| formula | space group | system | method | remark | result |
|---|---|---|---|---|---|
| Sr2Ca6Au | Fm-3m | - | ML-r²SCAN | - | predicted band gap 0.0 eV |
| amorphous Se23Sb18Si10S49 | - | - | ML-HSE | a learned potential made the glass | predicted energy gap excluding band tails 2.4 eV |
| BiRhSe3 | Pnma | temperature: 300 | ML-r2SCAN+rVV10 | - | isotopically pure average lattice thermal conductivity at 300 K (r2SCAN, BTE) 3.1 W/(m K) |
| Hg4TeS3 | P-1 | (100) surface, from the bulk band edges | ML-HSE | - | E_vac − E_VBM 5.6 eV |
| As2O5 | P4/nmm | - | ML-r2SCAN+rVV10 | - | bulk modulus B 126 GPa |
| YMg9Rh3 | C2/m | Mg vacancy diffusion, path: the easiest | ML-r2SCAN on a learned potential's paths | - | E_mig 0.4 eV |
| Ag2O(100)/Sc2O3(100) interface, fit 2 | - | - | ML-r2SCAN+rVV10 | this method failed a lab check | work of separation 1.7 J m-2 |
| CuSbS2 | C2/c | (311) surface | ML-r2SCAN+rVV10 | - | E_vac − E_VBM 5.1 eV |
| HgAsP | I212121 | (011) surface, from the bulk band edges | ML-HSE | - | E_vac − E_VBM 5.0 eV |
| Sn7H6LiNaO3S2 | P212121 | - | ML-r2SCAN+rVV10 | - | effective hole mass 1.2 m0 |
| LaTeCl (001) | Pbca | - | ML-r2SCAN+rVV10 | - | E_vac − E_VBM 5.8 eV |
| Ag(001) on top of RuSi(110) | - | - | ML-r2SCAN+rVV10 | this method failed a lab check | work of separation 2.3 J m-2 |